| Compound | Symmetry | Method | Surface energy [J/m²] |
|---|---|---|---|
| (1 2 1)-oriented Ag2InAlTe4 surface | #82 | ML-r²SCAN | 0.37 |